Estimates, from a fitted model

ML-estimated refractive index
Ba₄IrO₆ = 2.1
RbZrAuCl8 = 1.9
YbPrGaAgSe₅ = 2.9
Sr₀.₄Ca₀.₆S = 2.1
Na5Sb3F14 = 1.4
Na₄La₄Ta₂Se₁₃ = 2.7
CuI₂H₄O₂ (C2/m, #12) = 2.0
LiSiF6 = 1.4
Li2Cu7Se4Cl4O14 = 2.0
MgH₄Br₂O₂ = 1.7